# Approximate values from a learned model for known or invented materials

formula, theory, remark, effective work function [eV]
largely disordered Al3Ru/alumina stack, ML-r2SCAN, a learned potential made the glass; this method failed a lab check, 3.63
antimony/alumina stack, ML-r2SCAN, a learned potential made the glass; this method failed a lab check, 4.48
Mo on amorphous HfSiO4, ML-r2SCAN, a learned potential made the glass; this method failed a lab check, 4.15
largely disordered PbZn on amorphous ZrO2, ML-r2SCAN, a learned potential made the glass; this method failed a lab check, 3.98
"Ca3Co/hafnium oxide stack, with 7 O/nm² at the interface", ML-r2SCAN, a learned potential made the glass; this method failed a lab check, 3.34
Lu3Pb on amorphous HfO2, ML-r2SCAN, a learned potential made the glass; this method failed a lab check, 3.27
Cr3Mn/zirconia stack, ML-r2SCAN, a learned potential made the glass; this method failed a lab check, 4.12
largely disordered CaNb/silica stack, ML-r2SCAN, a learned potential made the glass; this method failed a lab check, 2.96